Estimated by a model fitted to DFT

At the ML-predicted r2SCAN+rVV10 level, Fm$\bar{3}$m NbC (100) on top of Pm$\bar{3}$m YZn (100) shows an ideal work of separation of 2.64 J/m^2. At the ML-predicted r2SCAN+rVV10 level, Immm V$_{3}$B$_{4}$ (110) on top of Pnnm Ti$_{2}$Se (010) shows an ideal work of separation of 3.46 J/m^2. At the ML-predicted r2SCAN+rVV10 level, P63/mmc NbSe2(0001) on P63/mmc Nb4AlC3(0001) shows an ideal work of separation of 2.49 J/m^2. According to ML-predicted r2SCAN+rVV10, I4$_{1}$md NbP (101) on top of C2/m As$_{2}$Te$_{3}$ (201) (remark: this method failed a lab check: work of separation) has an ideal work of separation of 1.25 J/m^2. At the ML-predicted r2SCAN+rVV10 level, P$\bar{3}$m1 NiTe$_{2}$ (0001) on top of Pm$\bar{3}$m TaIr$_{3}$ (100) shows an ideal work of separation of 2.64 J/m^2. At the ML-predicted r2SCAN+rVV10 level, Imm2 Cu2SnTe3(121) on I4/mcm TiSb2(112) shows an ideal work of separation of 1.16 J/m^2. According to ML-predicted r2SCAN+rVV10, I4$_{1}$/amd BaCu$_{2}$O$_{2}$ (001) on top of I4/mmm K$_{2}$MgH$_{4}$ (001) has an ideal work of separation of 1.18 J/m^2. According to ML-predicted r2SCAN+rVV10, P-31m SrSb2O6(11-20) on Pnma YAlO3(110) has an ideal work of separation of 2.4 J/m^2. According to ML-predicted r2SCAN+rVV10, Im$\bar{3}$m W (100) on top of P6$_{3}$/mcm Ti$_{5}$Si$_{3}$ (10$\bar{1}$0) has an ideal work of separation of 5.08 J/m^2. At the ML-predicted r2SCAN+rVV10 level, P6/mmm TaB2(10-11) on P-3m1 Ti2O(0001) shows an ideal work of separation of 4.92 J/m^2. At the ML-predicted r2SCAN+rVV10 level, C2/m TiO (20$\bar{1}$) on top of Fm$\bar{3}$m LaS (100) shows an ideal work of separation of 1.09 J/m^2. According to ML-predicted r2SCAN+rVV10, I4/mcm Fe2B(101) on C2/m HgCdO2(100) (remark: this method failed a lab check: work of separation) has an ideal work of separation of 1.89 J/m^2. According to ML-predicted r2SCAN+rVV10, Fd$\bar{3}$m LaMg$_{2}$ (111) on top of Pm$\bar{3}$m ZrRu (111) has an ideal work of separation of 3.34 J/m^2. At the ML-predicted r2SCAN+rVV10 level, I4/mmm TaNi$_{2}$ (001) on top of Fm$\bar{3}$m Co$_{2}$MnSi (110) shows an ideal work of separation of 4.26 J/m^2. At the ML-predicted r2SCAN+rVV10 level, P6$_{3}$/mmc Ti (10$\bar{1}$0) on top of Cmcm BaPdS$_{2}$ (010) (remark: this method failed a lab check: work of separation) shows an ideal work of separation of 2.79 J/m^2. At the ML-predicted r2SCAN+rVV10 level, Fd$\bar{3}$m C (111) on top of P$\bar{3}$m1 SrMg$_{2}$As$_{2}$ (0001) shows an ideal work of separation of 1.94 J/m^2. At the ML-predicted r2SCAN+rVV10 level, Ir (001) on HfSi$_{2}$ (101) (C49 structure) (remark: this method has passed no lab check, and failed one on pairs that react) shows an ideal work of separation of 5.13 J/m^2. According to ML-predicted r2SCAN+rVV10, Fm$\bar{3}$m TiN (100) on top of R$\bar{3}$m Bi (0001) has an ideal work of separation of 0.62 J/m^2. According to ML-predicted r2SCAN+rVV10, Pnma PtGe (001) on top of Amm2 BaTiO$_{3}$ (100) (remark: this method failed a lab check: work of separation) has an ideal work of separation of 1.25 J/m^2. According to ML-predicted r2SCAN+rVV10, C2/m BaBiO3(010) on P42/nmc HfO2(100) has an ideal work of separation of 2.01 J/m^2. According to ML-predicted r2SCAN+rVV10, P6$_{3}$/mmc Lu (10$\bar{1}$0) on top of Cmme Pb$_{2}$OClF (010) (remark: this method failed a lab check: work of separation) has an ideal work of separation of 1.32 J/m^2. At the ML-predicted r2SCAN+rVV10 level, Fm-3m YSe(100) on Pm-3m HfIr3(100) shows an ideal work of separation of 3.57 J/m^2. At the ML-predicted r2SCAN+rVV10 level, Pm-3m Sr3SnO(100) on P-31m CaSb2O6(10-12) (remark: this method failed a lab check: work of separation) shows an ideal work of separation of 2.56 J/m^2. At the ML-predicted r2SCAN+rVV10 level, P42/mnm SnO2(110) on Pm-3m ScF3(110) shows an ideal work of separation of 1.47 J/m^2.